None of the values below was calculated or measured; each is a machine-learned estimate of what the named method would yield. Some random noise has been added.

The work of separation (relaxed separated slabs minus the joined interface, per unit area, with the impurity on its preferred side) that estimated r2SCAN+rVV10 assigns to Os(0001) bonded to Fe2P-type Pd2Si(11-21) with a sheet density of 3.8e14 O atoms per cm² in between (remark: this method has passed no lab check, and failed one on pairs that react) is about 3.22 J m⁻².
Applied to the vacancy-copper pair (V_{Te}–Cu_{i}) in zinc-blende CdTe (F-43m), estimated HSE06 gives the binding energy (positive if they attract) (between neutral defects) as 1.36 eV.
We report the estimated HSE06 association energy (neutral pair from neutral constituents, energy cost of separating the pair) for the phosphorus–selenium complex (PGe–SeGe) in zinc-blende SiGe (alloy with ordered site occupancy) as about 0.35 eV.
Note that the estimated HSE06 pairing energy (neutral defects, positive means attraction) for the complex formed by substitutional Bi on the O site and substitutional Bi on the N site (BiO–BiN) in sinoite (disilicon dinitride oxide) is 0.94 eV.
Estimated r²SCAN | an interstitial N atom where Hf5Ge3 meets Si(111) (remark: an idealized interface) | interface segregation energy (lowest-energy interface site minus semiconductor bulk site) | about -3.0 eV
In this work, the total association energy (energy released when the vacancy and all dopants come together, all species neutral) for the SSe3V complex in diamond cubic silicon at the estimated HSE06 level is 10.64 eV.
As for the Sb_Si–W_Si complex in zinc-blende SiGe (an ordered alloy), the binding energy Eb for neutral defects (> 0 is attractive) with estimated HSE06 comes out at about 1.35 eV.
Within the estimated HSE06 approximation, the cumulative binding energy for a complex of one vacancy and two Zn and two Si on adjoining lattice sites in diamond-cubic germanium (Fd-3m, no. 227) (remark: all defects neutral) takes the value 1.6 eV.
Here the relaxed separation work for Ir(001) bonded to antifluorite-type Na2O(111) with H at a dose of 1.2e15 cm^-2 in between (remark: not checked against measurements) is given by estimated r²SCAN as 0.51 J m⁻².
This section concerns a Co_Si-Fe_Si pair in diamond cubic Si, whose binding energy Eb for neutral pair from neutral constituents (positive if bound) in estimated HSE06 is about 0.7 eV.
Property: relaxed separation energy per unit area; system: a film of NiAl(110) on N-terminated TaN(11-21) (ε-TaN type) with Al impurities at 8.6e14 cm⁻² at the interface (remark: not checked against measurements); estimated r²SCAN value: about 2.2 J m⁻².
Q: What is the estimated r2SCAN+rVV10 separation energy per unit area (after relaxation, impurity kept on the side that minimizes the energy) for Sc(0001) in contact with B-terminated aluminium diboride-type ZrB2(0001) across an interface containing N at a coverage of 1/4 ML (remark: this method has passed no lab check, and failed one on pairs that react)? A: about 6.5 J m⁻².
The estimated HSE06 prediction for the binding energy of one S atom adsorbed on the sheet and an adsorbed vanadium atom in adjacent positions in the 1L-WSe2 lattice (remark: all defects neutral) is 2.75 eV.
The short answer is that the estimated HSE06 binding energy for neutral pair from neutral constituents (isolated defects minus complex) for a nearest-neighbor Sr(Si)–Zn(Ge) pair in zinc-blende SiGe (ordered alloy) is 1.8 eV.
For Si on O's site next to interstitial Zn in cubic Y2O3 (Ia-3), the association energy (energy cost of separating the pair) for neutral defects expected from estimated HSE06 is 3.8 eV.
For substitutional N at the junction of IrSi and Si(110) (remark: an idealized interface), the interface segregation energy (lowest-energy interface site minus semiconductor bulk site) at the estimated r²SCAN level of theory is -1.37 eV.
For the MgV cluster in diamond cubic Si (Fd-3m) after capturing the Ag_i defect, the estimated HSE06 trap binding energy (last interstitial only, all species neutral, positive if trapped) is about 3.4 eV.
